In place of calculations or measurements, all entries below give a machine-learned model's estimate of what the named method would yield. Some random noise has been added.

Entry for an interface holding a sheet density of 1.2e15 O atoms per cm² between CuZn(110) and TaN(001) (rock salt structure) (remark: this method has passed no lab check, and failed one on pairs that react): estimated r2SCAN+rVV10 impurity-modified work of separation = 1.33 J/m².
What does estimated r2SCAN give for the interfacial segregation energy (energy at the preferred interface site, taking the semiconductor interior as zero) of substitutional Se on the Si site in the interfacial region of ScGe/SiGe(001) (remark: an idealized interface)? -0.8 eV.
For reference, the estimated HSE06 association energy (energy released on pairing, with all species neutral) for a pair of adjacent defects in zinc-blende BAs comprising N on the As sublattice and the Y-on-B substitution is 3.6 eV.
At the estimated HSE06 level, the total binding energy (fully separated minus clustered, neutral charge states throughout) for a vacant site bordered by one Be and one B in substitutional positions in germanium is 0.7 eV.
Result for W occupying one Ce site next to interstitial vanadium in fluorite CeO2, estimated HSE06 level, pair dissociation energy (energy needed to split the neutral pair into isolated neutral defects): 1.59 eV.
Note that the estimated HSE06 binding energy for Br occupying one O site immediately neighbouring Sb occupying one O site in bixbyite Sc2O3 (remark: all defects neutral) is 2.85 eV.
Result for the Nb_i defect immediately neighbouring one Co atom in place of a host Ge atom in SiGe, ordered as zinc blende (the real alloy is random), estimated HSE06 level, association energy (energy released on pairing, with all species neutral): about 2.3 eV.
Checked the estimated r2SCAN+rVV10 relaxed work of separation (impurity left on the energetically preferred surface) for RuAl(110) bonded to spinel-type MgAl2O4(001) with 0.55 ML of S in between (remark: this method failed a lab check: a work of adhesion's change between two substrates) and got 0.5 J/m2.
For the pairwise binding energy for interstitial Sc and one Mn atom in an interstitial position on neighbouring sites in zinc-blende CdTe (remark: all defects neutral), the estimated HSE06 value is 1.7 eV.
For Bi at a site normally held by Ge at the boundary between Ge(111) and a film of Nb5Si3 (remark: an idealized interface), the estimated r2SCAN dopant segregation energy (positive if the dopant prefers the semiconductor interior to every interface site) is about -1.30 eV.
In the estimated r2SCAN description of the Cu(001)/VSi-ended A15-type V3Si(001) junction incorporating 4.6e14 Cl atoms per square centimetre (remark: not checked against measurements), the relaxed work of separation (cost per unit area of detaching the film, with the impurity on the more favourable face) is about 0.44 J/m2.
System: a defect pair in tetragonal SrTiO3 with substitutional Pt on the Ti site next to the Zn_Sr substitutional defect; functional: estimated HSE06; pair binding strength (energy by which the neutral pair lies below its separate neutral constituents): 0.39 eV.
